| formula | space group | system | theory | remark | result |
|---|---|---|---|---|---|
| Rb2Tl2GeO4 | #11 | neutral point defect Vac_Rb, Rb-rich | ML-DFT-r2SCAN | - | ΔEf 3.59 eV |
| Be4(CN2)N2 | Fm-3m | - | ML-DFT-r2SCAN | - | electron effective mass m* 0.48 m0 |
| MoPt2Si3 on InAlAs2(110) | - | - | ML-DFT-r2SCAN | - | areal energy density of the interface 0.81 J m-2 |
| NASICON CuTi2(PO4)3 | - | - | ML-DFT-r2SCAN | - | effective mass (holes) 16.2 m0 |
| V3Pt on H-terminated diamond(001) | - | - | ML-r2SCAN with HSE06 band edges | this method failed a lab check | Schottky barrier to the conduction band 4.62 eV |
| NaCl-type HoN(100)/monoclinic ZrO2(111) heterojunction | - | - | ML-r2SCAN+rVV10 with HSE06 band edges | 4f levels left out | valence band step from ZrO2 to HoN 3.08 eV |
| Sr3Mo gate electrode on a-HfSiO4 | - | - | ML-DFT-r2SCAN | a learned potential made the glass; this method failed a lab check | effective work function 3.65 eV |
| FeTi4(PO4)6 | #2 | Ti vacancy diffusion, ion charge: 2, path: the easiest | ML-r2SCAN+U on a learned potential's paths | - | activation energy for migration 2.53 eV |
| Sr4CoIr5Ru2O22 | P-1 | - | ML-r2SCAN+U | - | estimated bandgap 0.05 eV |
| HfOMoRh | #99 | - | ML-DFT-r2SCAN | - | Drude plasma energy ħΩ_p 4.45 eV |
| ThNbGe2 (thorium niobium germanide) | #62 | (101) face | ML-r2SCAN+rVV10 | - | workfunction 3.50 eV |
| UHfNb2C4 (uranium hafnium niobium carbide) | #160 | - | ML-DFT-r2SCAN | - | Drude plasma energy ħΩ_p 3.05 eV |